orthorhombic RbHfReN₄ in Pna2₁ / ML-r2SCAN+rVV10 / shear modulus: 18.7 GPa
monoclinic MgSO₄ in P2₁/c / ML-r²SCAN / shear modulus: 51 GPa
LaIn5Ga6Ir3Pd4 in Cmcm / ML-r²SCAN / shear modulus: 51 GPa
monoclinic IrPd₄ZnGe in P2₁ / ML-r²SCAN / shear modulus: 51 GPa
monoclinic Ti₈CuC₄ in C2/m / ML-r²SCAN / shear modulus: 68 GPa
rhombohedral NaLi₂MnAl₃O₇ in R3m / ML-r2SCAN+U / shear modulus: 90 GPa
tetragonal NaSr₁₁Ti₈V₄N₂₄ in P4mm / ML-PBEsol / shear modulus: 55 GPa
CaPt2Zn in P63/mmc / ML-r²SCAN / shear modulus: 41.9 GPa
Nb2Al7Cu5WO4 in R3 / ML-r2SCAN+rVV10 / shear modulus: 86 GPa
orthorhombic CaMg₅Bi₂ in Immm / ML-r²SCAN / shear modulus: 16.1 GPa
rhombohedral Li₂Ti₅B₁₂ in R3̄m / ML-r2SCAN+rVV10 / shear modulus: 103 GPa
Mg4AgZn3 in R-3m / ML-r²SCAN / shear modulus: 28.6 GPa